Surrogate-model predictions

formula & space group & system & theory & result \\
\hline
wurtzite GaN & - & O_N-Na_i complex & surrogate HSE06 & binding energy (positive if they attract) (O_N(+1) + Na_i(+1) → O_N–Na_i(+2)) -0.53 eV \\
4H-SiC & - & Ti-on-Si substitution next to Ti substituting for Si & ML-estimated HSE06 & binding energy of the 0 complex 0.11 eV \\
baddeleyite-type HfO2 & - & single F interstitial and Re occupying one Hf site side by side & surrogate HSE06 & reaction energy gain for Re_Hf(+1) + F_i(-1) → Re_Hf–F_i(0) 0.32 eV \\
silicon & - & Bi_Si substitution paired with interstitial Li & surrogate HSE06 & fixed-charge binding energy (q = +1) -0.03 eV \\
zinc-blende GaAs & - & 1NN complex of Ga substituting for As with a single Al atom replacing Ga & ML-HSE06 & binding energy (positive if they attract) (between neutral defects) 0.23 eV \\
β-Ga2O3 & - & complex of substitutional Be on the Ga sublattice and a La_Ga substitution & ML-HSE06 & binding energy of the neutral pair 0.61 eV \\
B4 ZnO & - & Si at a Zn site next to a N_i interstitial & surrogate HSE06 & binding energy of the complex formed via Si_Zn(+2) + N_i(-1) → Si_Zn–N_i(+1) 1.78 eV \\
HfSiO4 & I41/amd & P on Si's site next to Sr on Si's site & surrogate HSE06 & binding energy (positive if they attract) (P_Si(+1) + Sr_Si(+1) → P_Si–Sr_Si(+2)) 0.24 eV \\
monoclinic ZrO2 & - & C on Zr's site next to P on O's site & estimated HSE06 & binding energy (positive if they attract) (C_Zr(0) + P_O(+3) → C_Zr–P_O(+3)) 4.04 eV \\
rock-salt MgO & - & nearest-neighbor pair of interstitial Co and a vacant O site & estimated HSE06 & binding energy (positive if they attract) (v_O(0) + Co_i(0) → v_O–Co_i(0)) 1.08 eV \\
α-Ge & - & complex of a gallium atom occupying a germanium site and an oxygen atom at an interstitial site & surrogate HSE06 & binding energy (attraction positive) for Ga_Ge(-1) + O_i(0) → Ga_Ge–O_i(-1) 0.12 eV \\
diamond & - & extra, interstitial Cu atom beside substitutional Al on the C sublattice & ML-estimated HSE06 & equilibrium binding energy at mid-gap 1.73 eV \\